Rough figures, taken from calculations and perturbed at random.

Checked the approximate r²SCAN upper bound on the migration barrier in the (0 1 0) plane for diffusion of the Y(Hf)-V(Hf) complex in polar orthorhombic HfO2 (5- charge state) (remark: The r2SCAN search in the smaller supercell gave a path whose top lies 0.7 eV above this path's highest saddle in that same cell; The guest and the vacancy have formal charges of one sign, so they may repel, and be kept together only by the definition) and got 2.82 eV.
[approximate HSE06] The binding energy Eb (energy released on pairing) for Fermi level in the middle of the gap for the Cl-Na pair (Cl(O)–Na(Zn)) in ZnO (remark: a level of Na_Zn may be missing) is 0.80 eV.
In approximate r²SCAN (VASP, unrelaxed, k points: 4), the E_seg relative to the bulk associated with Ga for Si in plane 4 (site 1, with 2 Ge and 2 Si as neighbours) at a contact of amorphous Ti0.50(Si,Ge)0.50 on Si0.5Ge0.5, sample 14 is about -0.2 eV.
Note that the approximate HSE06 binding energy Eb (energy released on pairing) for neutral defects for the Ge-N pair (Ge(Si)–N(i)) in Si is 0.3 eV.
If you need the Gibbs free energy of grain boundary segregation for Si in W at 900 K, approximate r²SCAN gives -1.5 eV.
System: the Ge-vacancy pair (Ge(La)–V(La)) in hexagonal La2O3 (P-3m1) (remark: Ge_La–v_La can rearrange into a lower defect); functional: approximate HSE06; metastable transition level ε(-/2-) measured from the VBM: about 0.94 eV.
Based on approximate r²SCAN (VASP, relaxed), the electron SBH shift for Sn_Si at the a-Ti0.33(Si,Ge)0.67/Si0.5Ge0.5 interface (sample 3, plane 4, site 2, coordinated by 4 Si) is estimated at about 0.04 eV.
Here the transition level ε(+/-) measured from the VBM for the Sc-Ga pair (Sc(Ga)–Ga(i)) in GaN (remark: Sc_Ga–Ga_i(+1) has rearranged away from the named sites; the host may rearrange around Sc_Ga–Ga_i(-1)) is given by approximate HSE06 as 2.77 eV.
Q: What is the approximate r²SCAN substitutional impurity energy on the nitrogen site in the bulk region of GaN, referenced to the principal interface site for AlN on (0001) GaN with Se substitution for N at the interface (2D concentration of 2.85×10¹⁴ atoms per cm²)? A: about 0.00 eV.
The approximate HSE06 data give the energy at the top of the highest solute-atom jump for diffusion of the Nb(Hf)-V(Hf) complex in monoclinic HfO2 (3- charge state) as 3.3 eV.
The migration barrier ΔEm in all three dimensions (upper limit) that approximate r²SCAN assigns to Cu(i) diffusion in rhombohedral LiTaO3 (2+ charge state, unpaired electrons: 1) is 1.5 eV.
The approximate r²SCAN+rVV10 with HSE06 band edges result for the conduction band offset (top layer relative to the bottom layer) of 1L-GaS/1L-SnS is about -0.61 eV.
Within the approximate r²SCAN+rVV10 with HSE06 band edges approximation, the valence band offset (bottom layer relative to the top layer) for 1L-HfSSe/1L-WSi2N4 (remark: this method failed a lab check: barrier for holes) takes the value about 0.92 eV.
Our approximate r²SCAN+rVV10 estimate of the unrelaxed work of separation W_sep for the Sn (100)–1L-ZrSe2 interface is 0.1 J/m2.
Within the approximate HSE06 approximation, the transition level ε(2+/+) measured down from the CBM for Sn on Hf's site next to interstitial O in monoclinic HfO2 (P21/c) takes the value about 4.4 eV.
Note that the approximate r²SCAN E_seg per defect for a Σ11(113) grain boundary in Rh with B in hole 1 is about -0.94 eV.
The φBn obtained with approximate r²SCAN with HSE06 band edges for TaSi2/Si (111), with segregated Sn (remark: this method failed its lab check) is -0.1 eV.
